Crystal	Symmetry	System	Method	Valence band maximum below the vacuum level [eV]
(001) Cs6GaSb3 surface	P21/m, no. 11	from the bulk band edges	ML-r2SCAN+rVV10	1.89